# Approximate values from a learned model for known or invented materials

ML-r2SCAN run on hexagonal Hf2Ge (No. 194) finished: resistivity ρ at 300 K = 43.6 μΩ cm